Estimates from a network trained on simulations for real and hypothetical materials (not simulated directly)

Formula  Functional  Remark  Work of separation [J/m²]
Ni(001)/B-terminated ZrB₂(0001) stack  ML-r²SCAN+rVV10  this method failed a lab check  5.64